Neural-network predictions for materials that may not exist

| Crystal | Theory | Remark | Static dielectric constant |
|---|---|---|---|
| amorphous zirconium aluminum oxynitride (Al/(Zr+Al) = 0.15, N/(N+O) = 0.31) | ML-DFT-r2SCAN | a learned potential made the glass | 25.3 |
| amorphous Ta44B40Mg8Si8 oxide | ML-DFT-r2SCAN | a learned potential made the glass | 10.1 |
| amorphous Al50Ba19Ca16Si15 oxide | ML-DFT-r2SCAN | a learned potential made the glass | 9.6 |
| a-Al$_{0.41}$Ti$_{0.31}$Hf$_{0.24}$Zr$_{0.04}$O$_{1.795}$ | ML-DFT-r2SCAN | a learned potential made the glass | 17.0 |
| a-Zn$_{0.53}$Sc$_{0.33}$Ga$_{0.14}$O$_{1.235}$ | ML-DFT-r2SCAN | a learned potential made the glass | 15.2 |
| a-Hf$_{0.49}$Sn$_{0.31}$Ta$_{0.2}$O$_{2.1}$ | ML-DFT-r2SCAN | a learned potential made the glass | 17.2 |
| a-Nb$_{0.31}$Si$_{0.26}$Ti$_{0.22}$Zr$_{0.21}$O$_{2.155}$ | ML-DFT-r2SCAN | a learned potential made the glass | 15.9 |
| amorphous Y0.51K0.36P0.13Ox | ML-DFT-r2SCAN | a learned potential made the glass | 12.5 |
| a-Sn$_{0.06}$Ge$_{0.28}$Te$_{0.48}$Se$_{0.18}$ | ML-DFT-r2SCAN | a learned potential made the glass | 25.2 |
| a-Ba$_{0.81}$Zr$_{0.15}$Ta$_{0.04}$O$_{1.21}$ | ML-DFT-r2SCAN | a learned potential made the glass | 17.6 |
| a-Hf$_{0.66}$Zr$_{0.23}$La$_{0.09}$Si$_{0.02}$O$_{1.955}$ | ML-DFT-r2SCAN | a learned potential made the glass | 20.5 |
| a-Ni$_{0.27}$B$_{0.73}$ (ρ = 1.971 g/cm³) | ML-DFT-r2SCAN | a learned potential made the glass | 15.5 |
| amorphous hafnium aluminum oxynitride (Al/(Hf+Al) = 0.21, N/(N+O) = 0.08) | ML-DFT-r2SCAN | a learned potential made the glass | 18.1 |
| a-Al$_{0.57}$Ca$_{0.22}$Si$_{0.18}$Na$_{0.03}$O$_{1.45}$ | ML-DFT-r2SCAN | a learned potential made the glass | 8.3 |
| a-H-Si (47 at.% Si, balance H, ρ = 2.156 g/cm³) | ML-DFT-r2SCAN | a learned potential made the glass | 11.1 |
| amorphous aluminum silicon oxynitride (Si/(Al+Si) = 0.45, N/(N+O) = 0.14) | ML-DFT-r2SCAN | a learned potential made the glass | 6.91 |